In place of calculations or measurements, all entries below give a machine-learned model's estimate of what the named method would yield. Some random noise has been added.

We report the ML-predicted r2SCAN relaxed separation work for the Pt(111)-on-B-ended ReB2(0001) interface carrying 3.9 atoms/nm² of O (remark: not checked against measurements) as 1.2 J/m^2.
Here the pairing energy for neutral defects (energy cost of separating the pair) for the Co-Ta pair (Co_Ge–Ta_i) in germanium (Ge) is given by ML-predicted HSE06 as 2.6 eV.
With ML-predicted r2SCAN+rVV10, the work of separation (relaxed separated slabs minus the joined interface, per unit area, with the impurity on its preferred side) for the Mo(110)-on-V-ended V3Si(001) interface carrying 10.3 atoms of H per square nanometre (remark: this method has passed no lab check, and failed one on pairs that react) is 3.6 J/m^2.
Applied to Al on a host lattice site at the boundary between Si(110) and a film of YZn3 (remark: an idealized interface), ML-predicted r2SCAN gives the segregation energy (negative when the best interface site is more stable than a site inside the semiconductor) as -1.3 eV.
In the case of VN(001) coated with Rh(111), with 4.3e14 atoms/cm² of S at the boundary (remark: this method has passed no lab check, and failed one on pairs that react), the separation energy per unit area (after relaxation, impurity kept on the side that minimizes the energy) from ML-predicted r2SCAN+rVV10 is about 1.04 J/m^2.
We consider the nearest-neighbour pair of a vacancy left by a missing Se atom and Mn on the W sublattice in monolayer WSe2 (remark: all defects neutral), for which the ML-predicted HSE06 binding energy is 1.15 eV.
ML-predicted r2SCAN+rVV10 predicts the relaxed interfacial work of separation for the CuPd(110)/WO3(010) stack with 0.44 ML of N between the layers (remark: this method failed a lab check: a work of adhesion's change between two substrates) to be 0.32 J/m^2.
